Surrogate-model predictions (not simulated directly).

Compound; Symmetry; System; Functional; Remark; Result
Na₃CeAl₂GaS₈; P-4b2; -; ML-r2SCAN+rVV10; -; heat of formation -1.44 eV/atom
Na2Si; P63/mmc; (0001) surface; ML-r2SCAN+rVV10; -; WF 2.28 eV
glassy 89Al₂O₃-11Y₂O₃ (mol%); -; -; ML-r2SCAN with HSE06's shift; "a learned potential made the glass; this method failed a lab check"; estimated optical band gap (Tauc) 5.79 eV
Ta₈InC₄; C2/m; -; ML-r2SCAN meta-GGA; -; ρ(300 K) 59 μΩ·cm
GdAgP4O12; P-1; -; ML-r2SCAN meta-GGA; -; incompressibility 53 GPa
ScSi₂GeN₅; P-1; -; ML-r2SCAN, averaged at 300 K, over all directions; -; mean hole effective mass m_h* 2.06 m_e
Ir(001)–PdSi(011) interface; -; -; ML-r2SCAN+rVV10; this method failed a lab check; interface separation energy 4.44 J/m²
LaGaO3/Sr0.5Pb0.5TiO3 on SrHf0.5Ti0.5O3(001); -; -; an ML model of a dielectric-dependent hybrid + spin-orbit coupling; this method failed a lab check; conduction-band offset (Sr₀.₅Pb₀.₅TiO₃ minus LaGaO₃) -1.95 eV